All values below are estimates from a machine-learned model of what the named method would give, not calculations or measurements. Some random noise has been added.

Estimated relaxed separation energy per unit area for wurtzite-type BeO(11-20) covered first with Zr at an areal density of 11.8 nm^-2 and then with Au(111) (remark: not checked against measurements) (estimated r2SCAN): about 1.58 J/m2.
In the estimated r2SCAN+rVV10 description of Ni(111) deposited over 9.9 atoms of O per square nanometre on ZrO2(001) (baddeleyite structure) (remark: this method failed a lab check: a work of adhesion's change between two substrates), the film-substrate work of separation (including relaxation, with the impurity remaining on the surface where it is more stable) is 0.8 J/m2.
Entry for Ti-ended 211 MAX-type Ti2SnC(0001) covered first with 5.8 F atoms per square nanometre and then with Sb(0001) (remark: this method has passed no lab check, and failed one on pairs that react): estimated r2SCAN+rVV10 relaxed film-substrate work of separation = 1.2 J/m².
Estimated r2SCAN+rVV10 predicts the work of separation (relaxed, with the impurity staying on whichever surface gives the lower energy) for the interface between NiAl(110) and SrO-ended SrTiO3(001) (cubic perovskite structure) containing N at 0.44 monolayer coverage (remark: this method failed a lab check: a work of adhesion's change between two substrates) to be about 0.8 J/m².
We report the estimated r2SCAN+rVV10 work of adhesion (energy per area to part the interface into relaxed surfaces, leaving the impurity where the energy is lower) for Ag(001)/rutile-type IrO2(100) with Al impurities at 4.7e14 cm⁻² between film and substrate (remark: this method has passed no lab check, and failed one on pairs that react) as about 1.9 J/m².
In this work, the work of adhesion (energy per area to part the interface into relaxed surfaces, leaving the impurity where the energy is lower) for a film of Ni(001) on N-ended ε-TaN-type TaN(11-21) with N impurities at 6.7e14 cm⁻² at the interface (remark: not checked against measurements) at the estimated r2SCAN level is 1.3 J/m2.
What does estimated r2SCAN+rVV10 give for the relaxed separation work (lower of the values for leaving the impurity on the film or on the substrate) of Sb(0001) in contact with Nb-ended aluminium diboride-type NbB2(0001) across an interface containing H at a coverage of 0.57 ML (remark: this method has passed no lab check, and failed one on pairs that react)? 1.8 J/m2.
Estimated r2SCAN+rVV10 | an interface holding Cr at an areal density of 3.0 nm^-2 between Cr(110) and N-ended antiperovskite-type Ti3AlN(001) (remark: this method has passed no lab check, and failed one on pairs that react) | relaxed work of adhesion | 3.06 J/m²
For Tl(0001) on FeSi-type CoSi(001) with 0.78 ML of Si where the two meet (remark: this method has passed no lab check, and failed one on pairs that react), the estimated r2SCAN+rVV10 separation energy per unit area (after relaxation, impurity kept on the side that minimizes the energy) is about 1.1 J/m².
Within the estimated r2SCAN approximation, the work of adhesion (energy per area to part the interface into relaxed surfaces, leaving the impurity where the energy is lower) for the interface between Cu(111) and Ta-ended ε-Fe2N-type Ta2N(0001) containing F impurities at 1.1e15 cm⁻² (remark: not checked against measurements) takes the value about 0.0 J/m².
